Machine-learning estimates, not calculations

crystal, functional, remark, work of separation per unit area [J m-2]
Pd₃Te₂(021) (Cmcm) with a molybdenum(110) (Im3̄m) overlayer, ML-r2SCAN+rVV10, -, 3.3
Fm-3m Cs2ZrCl6(110) on I-42d SiO2(110), ML-r2SCAN+rVV10, -, 0.9
Zr₂InN(0001) (P6₃/mmc) with a palladium silicide (0001) (P6̄2m) overlayer, ML-r2SCAN+rVV10, -, 4.36
I-43m Li3NbO4(100) on P42/ncm AuI(001), ML-r2SCAN+rVV10, -, 0.27
rhenium(0001) (P6₃/mmc) with a PtTe(0001) (R3̄m) overlayer, ML-r2SCAN+rVV10, -, 2.04
Fm-3m ZrC(100) on R-3 BaSnF6(01-12), ML-r2SCAN+rVV10, this method failed a lab check: work of separation, 0.93
thallium iodide (010) (Cmcm) with a cadmium germanium arsenide (101) (I4̄2d) overlayer, ML-r2SCAN+rVV10, -, 0.26
terbium nitride (100) (Fm3̄m) with a tungsten(110) (Im3̄m) overlayer, ML-r2SCAN+rVV10, this method failed a lab check: work of separation, 2.55
Nb₅Ge₃(110) (I4/mcm) with a titanium(0001) (P6₃/mmc) overlayer, ML-r2SCAN+rVV10, -, 4.47
Nb₄O₅(100) (P4₂/nmc) with an aluminum(100) (Fm3̄m) overlayer, ML-r2SCAN+rVV10, -, 2.77
strontium molybdate (101) (I4₁/a) with a rhodium(100) (Fm3̄m) overlayer, ML-r2SCAN+rVV10, this method failed a lab check: work of separation, 0.88
Ti₂InN(0001) (P6₃/mmc) with a titanium(III) oxide (0001) (R3̄c) overlayer, ML-r2SCAN+rVV10, -, 3.17
P4/mmm FePt(100) on C2/m TiO(20-1), ML-r2SCAN+rVV10, -, 3.35
germanium dioxide (100) (P4₂/mnm) with a Ta₅B₆(010) (Cmmm) overlayer, ML-r2SCAN+rVV10, this method failed a lab check: work of separation, 1.99
MgO₂H₂(0001) (P3̄m1) with a Ti₂AlN(0001) (P6₃/mmc) overlayer, ML-r2SCAN+rVV10, this method failed a lab check: work of separation, 0.63
Hf₃AlN(021) (Cmcm) with a Ta₅B₆(010) (Cmmm) overlayer, ML-r2SCAN+rVV10, -, 5.27